README: all listed values are machine-learned estimates of what the stated method would give and should not be cited as calculations or measurements. Some random noise has been added.

For a system consisting of Pb(111) in contact with Zr-ended 211 MAX-type Zr2SnC(0001) across an interface containing a sheet density of 7.3e14 Ti atoms per cm² (remark: this method has passed no lab check, and failed one on pairs that react), the ML-predicted r2SCAN+rVV10 relaxed work of adhesion is 3.1 J/m2.
Note on Ru substituting for B and the Mg_B substitutional defect on neighbouring sites in BAs: pair binding energy (neutral charge states, negative if unbound) with ML-predicted HSE06 is 0.1 eV.
For the complex formed when Mo at an interstitial site joins the P4V cluster in silicon, ML-predicted HSE06 gives the neutral-interstitial binding energy as 2.15 eV.
ML-predicted r2SCAN+rVV10 puts the relaxed work of separation (cost per unit area of detaching the film, with the impurity on the more favourable face) for the CuZn(110)-on-wurtzite-type GaN(10-10) interface carrying 4.1e14 atoms/cm² of O (remark: this method failed its lab check) at 1.55 J/m2.
Property: defect-defect binding energy; system: substitutional Ta and the B interstitial in adjacent positions in the Si lattice (remark: all defects neutral); ML-predicted HSE06 value: about 1.99 eV.
ML-predicted r2SCAN | a layer of Na(110) on a substrate of B-ended ZrB2(0001) (aluminium diboride structure) with B at an areal density of 2.6 nm^-2 sandwiched between them (remark: not checked against measurements) | interfacial work of separation | 1.5 J/m2
ML-predicted HSE06 puts the pair dissociation energy (energy needed to split the neutral pair into isolated neutral defects) for a complex of As at a site normally held by Si and La substituting for Si at nearest-neighbour separation in SiGe, ordered as zinc blende (the real alloy is random) at 1.34 eV.
The relaxed work of adhesion obtained with ML-predicted r2SCAN+rVV10 for the Pd(001)/rock salt-type TiN(001) interface after the addition of an amount of N equivalent to 0.78 ML (remark: this method has passed no lab check, and failed one on pairs that react) is 0.68 J/m2.
The ML-predicted HSE06 prediction for the binding energy (cost of moving the two defects far apart, all species neutral) of a single Cl atom replacing Si and an extra O atom between lattice sites in adjacent positions in the Si (Fd-3m) lattice is 1.9 eV.
The value we adopt for the ML-predicted HSE06 binding energy (energy released when two neutral defects form a neutral pair) of the W adatom in the first coordination shell of the H-on-Se substitution in monolayer MoSe2 is 1.1 eV.
[ML-predicted HSE06] The neutral complex binding energy for the Ge-on-Zn substitution adjacent to the O-on-Se substitution in zinc-blende ZnSe is 1.59 eV.
